Estimates for ideal, clean interfaces

rhombohedral KErS2(0001) with a cubic ZnS(111)A overlayer by surrogate r2SCAN+rVV10 => separation work 0.37 J m⁻²
cubic ZnTe(110) with a hexagonal Al5C3N(0001) overlayer by surrogate r2SCAN+rVV10 => separation work 0.29 J m⁻²
orthorhombic CuSbS2(001) with a tetragonal Sr2Nb5O9(001) overlayer by surrogate r2SCAN+rVV10 (remark: this method failed a lab check: work of separation) => separation work 1.25 J m⁻²
cubic SrF2(110) with a cubic MgAu(111) overlayer by surrogate r2SCAN+rVV10 (remark: this method failed a lab check: work of separation) => separation work 0.96 J m⁻²
CaMoO4(001) covered by Au(111) by surrogate r2SCAN+rVV10 (remark: this method failed a lab check: a work of adhesion's change between two substrates) => ideal work of separation (W_sep) 0.44 J m⁻²
hexagonal LaSeF(0001) with a tetragonal CuInSe2(110) overlayer by surrogate r2SCAN+rVV10 => separation work 0.7 J m⁻²
monoclinic LaNbO4(22-1) with a cubic Mo(110) overlayer by surrogate r2SCAN+rVV10 (remark: this method failed a lab check: work of separation) => separation work 1.61 J m⁻²
orthorhombic BaPd(010) with a cubic TiRe(110) overlayer by surrogate r2SCAN+rVV10 => separation work 1.96 J m⁻²
TaN-terminated Ta2N(11−21) covered by V(110) by surrogate r2SCAN+rVV10 (remark: this method has passed no lab check, and failed one on pairs that react) => ideal work of separation (W_sep) 4.62 J m⁻²
P4/mbm Nb3B2(110) on Pm-3m LaZn(110) by surrogate r2SCAN+rVV10 => separation work 3.38 J m⁻²
Fm-3m Ag(111) on C2/c Pd5B2(201) by surrogate r2SCAN+rVV10 => separation work 2.55 J m⁻²
cubic RbF(100) with a rhombohedral NaInSe2(10-14) overlayer by surrogate r2SCAN+rVV10 => separation work 0.44 J m⁻²